Estimated by a model fitted to DFT

{"compound": "rhombohedral Ni3S2(10-11)/hexagonal CdS(10-10) interface", "method": "surrogate r²SCAN+rVV10", "remark": "this method failed a lab check: work of separation", "work of separation (WoS) [J/m^2]": 0.86}
{"compound": "P-6m2 WN(10-10) on I4/mmm MoSi2(101)", "method": "surrogate r²SCAN+rVV10", "work of separation (WoS) [J/m^2]": 2.06}
{"compound": "L12 TmIn3(100)/orthorhombic AuSn4(010) interface", "method": "surrogate r²SCAN+rVV10", "work of separation (WoS) [J/m^2]": 1.58}
{"compound": "orthorhombic LaInO3(001)/tetragonal CuInSe2(110) interface", "method": "surrogate r²SCAN+rVV10", "work of separation (WoS) [J/m^2]": 1.15}
{"compound": "tetragonal Pd4S(110)/cubic YMg(110) interface", "method": "surrogate r²SCAN+rVV10", "work of separation (WoS) [J/m^2]": 4.03}
{"compound": "CrSi2-type TaGe2(0001)/α-Ga(100) interface", "method": "surrogate r²SCAN+rVV10", "work of separation (WoS) [J/m^2]": 2}
{"compound": "hexagonal close-packed Lu(10-10)/cubic ZrRh3(110) interface", "method": "surrogate r²SCAN+rVV10", "work of separation (WoS) [J/m^2]": 4.97}
{"compound": "hexagonal Ti(10-10)/anti-ThCr2Si2-type Gd2BiO2(103) interface", "method": "surrogate r²SCAN+rVV10", "work of separation (WoS) [J/m^2]": 3.11}
{"compound": "hexagonal ScAl3C3(0001)/hexagonal GaN(0001)A interface", "method": "surrogate r²SCAN+rVV10", "work of separation (WoS) [J/m^2]": 3.71}
{"compound": "monoclinic TaSb2(20-1)/CrB-type NiB(110) interface", "method": "surrogate r²SCAN+rVV10", "work of separation (WoS) [J/m^2]": 2.05}
{"compound": "delafossite PtCoO2(0001)/cubic CsPbCl3(100) interface", "method": "surrogate r²SCAN+rVV10", "remark": "this method failed a lab check: work of separation", "work of separation (WoS) [J/m^2]": 1.81}
{"compound": "cubic RuAl(110)/tetragonal Bi2O2Te(103) interface", "method": "surrogate r²SCAN+rVV10", "remark": "this method failed a lab check: work of separation", "work of separation (WoS) [J/m^2]": 1.98}